Approximate values: calculated results with some random noise added.

In the approximate PBE0 description of O-site F neighboring an O monovacancy in rhombohedral lanthanum aluminate (No. 167), the transition level above valence band (+2/+1) is 3.97 eV.
The table lists the approximate r2SCAN transition level above valence band (+1/0) for Hf-site Ga neighboring Hf-site La in HfZrO₄ (HZO) (No. 7, an ordered alloy) (remark: the host may rearrange around Ga_Hf–La_Hf(+1); a lower state of Ga_Hf–La_Hf(+1) may be missing; the host may rearrange around Ga_Hf–La_Hf(0)) as -0.5 eV.
Approximate r2SCAN predicts the migration barrier (in all three dimensions) for C migration by the interstitial mechanism in GeO2 (P42/mnm, rutile, charge +2) to be 3.0 eV.
Using approximate r2SCAN, we find that the lowest energy found relative to the nearest pair (charge -1, 3.98 Å apart) for Mo-site Ta neighboring a S monovacancy in 2H-molybdenum disulfide (No. 194) is 0.09 eV.
In the case of 1L-MgAl₂Se₄/1L-MoSTe, the electron barrier from the lower sheet into the upper from approximate r²SCAN+rVV10 with HSE06 band edges is -0.10 eV.
In the approximate HSE06 description of C-site P neighboring a C monovacancy in 4H-silicon carbide, the binding energy (positive if they attract) (Fermi level at mid-gap) is about 0.84 eV.
What does approximate r2SCAN give for the energy relative to the main interface site (in place of Si, in the first atomic layer of Si) of Sb_Ge or Sb_Si at the Si₀.₇₅Ge₀.₂₅/Si(001) interface (1.69×10¹⁴ per cm²) (remark: the alloy is an ordered stand-in)? 0.06 eV.
For a system consisting of NiSi₃P₄(102) (I-42m)/ZrS₃(001) (P2₁/m), the approximate r²SCAN+rVV10 with HSE06 band edges valence offset (film less substrate) is 1.01 eV.
In this work, the top of the highest hop in which the guest moves for vacancy-mediated Mn diffusion on the Ti sublattice in hcp titanium (No. 194) at the approximate r2SCAN level is about 0.25 eV.
Note that the approximate HSE06 + spin-orbit coupling hole barrier from the first layer into the second for the AlAs₁₋ₓSbₓ (x = 0.1875)/Ge heterojunction, pseudomorphic on Ge(110) is about -0.92 eV.
Approximate r²SCAN+rVV10 with HSE06 band edges conduction offset (film less substrate) for HfO₂(100) (P4₂/nmc)/Fe₂O₃(01-12) (R-3c): 2.14 eV.
We report the approximate r²SCAN+rVV10 work of separation for YCuS₂(100) (Pnma) grown on ZnCl₂(010) (Pna2₁) as about 0.93 J/m².
Entry for the BiScₓIn₁₋ₓO₃ (x = 0.5)/Ca₀.₅Pb₀.₅Hf₀.₇₅Ti₀.₂₅O₃ heterojunction, pseudomorphic on BiSc₀.₅In₀.₅O₃(001) (remark: this method failed a lab check: barrier for electrons): approximate dielectric-dependent hybrid + spin-orbit coupling electron barrier from the first layer into the second = 0.25 eV.
Q: What is the approximate PBE0 metastable transition level above valence band (+1/0) for O-site N neighboring an In monovacancy in bixbyite indium oxide? A: 2.8 eV.
We report the approximate HSE06 + spin-orbit coupling hole barrier from the first layer into the second for the InP/In₀.₇₅Ga₀.₂₅As₀.₂₅P₀.₇₅ heterojunction, pseudomorphic on InP(001) as about -0.1 eV.
